Estimates from a network trained on simulations for real and hypothetical materials (not first-principles results):

zinc gallium telluride Zn2Ga2Te5 in P2_1, (100) face by ML-RPBE → N adsorption energy (RPBE) 2.13 eV
iridium zinc silicide Ir3Zn2Si in P-3m1, (0001) face by an ML model of the study of adsorption in HSE06 (starting from r²SCAN's structures) → E_ads(H) from HSE06 -0.66 eV
KPt6TlB2 in P6/mmm, (10-11) surface by ML-RPBE → E_ads of OH (RPBE) -0.30 eV
yttrium niobium bismuth arsenide Y4Nb4BiAs3 in P-3c1, (01-12) face by an ML model of the study of adsorption in HSE06+D4 (starting from r²SCAN's structures) → ΔE_ads of S (HSE06-D4) -3.71 eV
MgIn2HfN4 in Pmn21, (010) surface by an ML model of the study of adsorption in HSE06 (starting from r²SCAN's structures) → E_ads(S) from HSE06 -0.28 eV
La-Sn-Pd compound LaSn3Pd2 in P2, (021) face by ML-RPBE → H adsorption energy (RPBE) 0.01 eV
Fe-Al compound Fe7Al3 in C2/m, (001) face by ML-BEEF-vdW, on RPBE's structures → CO adsorption energy (BEEF-vdW) -1.41 eV
Ac4P3S in Cmmm, (010) face by an ML model of the study of adsorption in HSE06 (starting from r²SCAN's structures) → ΔE_ads(CO) at the HSE06 level -0.62 eV
Cs-K-Au compound Cs5K4Au in I4/m, (100) face by an ML model of the study of adsorption in HSE06+D4 (starting from r²SCAN's structures) → ΔE_ads of H (HSE06-D4) -0.20 eV
V-Cr-Pt compound V2CrPt6 in P6/mmm, (30-31) face by ML-r2SCAN → energy of hydrogen adsorption with the regularized-restored SCAN (r²SCAN) functional -0.65 eV
Mg2BeGe3P4 in P-3m1, (0001) surface by ML-RPBE → C adsorption energy (RPBE) 3.89 eV
scandium silicide Sc4Si3 in I-43d, (100) face by ML-RPBE → C adsorption energy (RPBE) 1.59 eV
GaSb7(PO4)8 in Cm, (010) face by an ML model of the study of adsorption in HSE06 (starting from r²SCAN's structures) → E_ads(F) from HSE06 0.81 eV
Ti-V-Al compound Ti6VAl5 in P2/m, (101) face by an ML model of the study of adsorption in HSE06+D4 (starting from r²SCAN's structures) → ΔE_ads of H (HSE06-D4) -1.36 eV
CaNi3Al2 in Cmmm, (151) surface by an ML model of the study of adsorption in HSE06+D4 (starting from r²SCAN's structures) → ΔE_ads of H (HSE06-D4) -1.01 eV
zirconium tantalum carbide Zr3TaC4 in Cmmm, (201) face by ML-RPBE → O adsorption energy (RPBE) 0.21 eV